Surrogate-model predictions

With surrogate r2SCAN+rVV10, we obtain for L10 MnPt (110) on orthorhombic Ta3N5 (001) (remark: this method failed a lab check: work of separation) an interface separation energy of 2.38 J/m2.
With surrogate r2SCAN+rVV10, we obtain for the LaB6 (111)–Zn (0001) interface (remark: this method has passed no lab check, and failed one on pairs that react) a work of interfacial separation per unit area of 1.14 J/m2.
Calculations on cubic SrZrO3 (110) on trigonal SiO2 (01-11) with surrogate r2SCAN+rVV10 yield an interface separation energy of 2.51 J/m2.
With surrogate r2SCAN+rVV10, we obtain for perovskite CaSnO3 (001) on perovskite LaRhO3 (001) an interface separation energy of 3.27 J/m2.
With surrogate r2SCAN+rVV10, we obtain for C15 MgCu2 (111) on rhombohedral Bi (0001) an interface separation energy of 1.14 J/m2.
Calculations on hexagonal Be (0001) on α-V3S (101) with surrogate r2SCAN+rVV10 yield an interface separation energy of 3.17 J/m2.
With surrogate r2SCAN+rVV10, we obtain for D0a TaNi3 (001) on tetragonal Hf3Si2 (100) an interface separation energy of 4.09 J/m2.
Calculations on fcc Au (111) on cubic ThN (110) with surrogate r2SCAN+rVV10 yield an interface separation energy of 2.6 J/m2.
With surrogate r2SCAN+rVV10, we obtain for the ZnF2 (110)–Li (110) interface (remark: this method failed a lab check: a work of adhesion's change between two substrates) a work of interfacial separation per unit area of 2.31 J/m2.
With surrogate r2SCAN+rVV10, we obtain for Pmmn Cu3Sn(001) on Pm-3m Ti3AlC(100) an interface separation energy of 2.54 J/m2.
With surrogate r2SCAN+rVV10, we obtain for tetragonal BaTiO3 (100) on tetragonal BaSrTi2O6 (110) [perovskite (100)] an interface separation energy of 2.74 J/m2.
Calculations on cubic V3Si (100) on cubic HfC (100) with surrogate r2SCAN+rVV10 yield an interface separation energy of 3.52 J/m2.